ML-r2SCAN+rVV10 predicts that TiAl2MgO6 in Pna2_1 has a hole effective mass of 5.5 m_0.

ML-r2SCAN gives TaNi12Ge3 in P4/mmm a plasma energy of 1.95 eV.

ML-r2SCAN+rVV10 with HSE06 band edges gives a H vacancy defect in N16H6O8Pb2 in C2/m (remark: further charges may be stable) a donor level (+/0) above Ev of 1.26 eV.

ML-r2SCAN+U+rVV10 gives MnNiF3 in P-1 a hole effective mass of 8.1 m_0.